1. SrTiO3/Ba0.5Ca0.5TiO3 on BaTiO3(001): an ML model of a dielectric-dependent hybrid+SOC (remark: this method failed a lab check) conduction band offset Ec(Ba0.5Ca0.5TiO3) − Ec(SrTiO3) -0.1 eV
2. SrHfO3/LaScO3 on BiDy0.25Al0.75O3(001): an ML model of a dielectric-dependent hybrid+SOC (remark: this method failed a lab check) conduction band offset Ec(LaScO3) − Ec(SrHfO3) 0.4 eV
3. AgTaO3/SrHfO3 heterojunction, (001) orientation, at the in-plane lattice constant of KTaO3: an ML model of a dielectric-dependent hybrid+SOC (remark: this method failed a lab check) conduction band offset Ec(SrHfO3) − Ec(AgTaO3) 2.2 eV
4. NaSbO3/La0.5Bi0.5ScO3 heterojunction, (001) orientation, at the in-plane lattice constant of PbHfO3: an ML model of a dielectric-dependent hybrid+SOC (remark: this method failed a lab check) conduction band offset Ec(La0.5Bi0.5ScO3) − Ec(NaSbO3) 2.4 eV
5. AgNbO3/PbSn0.5Ti0.5O3 heterojunction, (001) orientation, at the in-plane lattice constant of LaScO3: an ML model of a dielectric-dependent hybrid+SOC (remark: this method failed a lab check) conduction band offset Ec(PbSn0.5Ti0.5O3) − Ec(AgNbO3) 0.9 eV
6. PbTiO3/LaGaO3 heterojunction, (001) orientation, at the in-plane lattice constant of LaScO3: an ML model of a dielectric-dependent hybrid+SOC (remark: this method failed a lab check) conduction band offset Ec(LaGaO3) − Ec(PbTiO3) 1.9 eV
7. NaNbO3/CaZr0.25Ti0.75O3 heterojunction, (001) orientation, at the in-plane lattice constant of GdScO3: an ML model of a dielectric-dependent hybrid+SOC (remark: this method failed a lab check) conduction band offset Ec(CaZr0.25Ti0.75O3) − Ec(NaNbO3) 0.6 eV
8. β-AlIn0.25Ga0.75O3/β-Al0.25In0.25Ga1.5O3 heterojunction, (010) orientation, at the in-plane lattice constant of β-Al1.25In0.25Ga0.5O3: an ML model of a dielectric-dependent hybrid+SOC (remark: this method failed a lab check) conduction band offset Ec(β-Al0.25In0.25Ga1.5O3) − Ec(β-AlIn0.25Ga0.75O3) -0.6 eV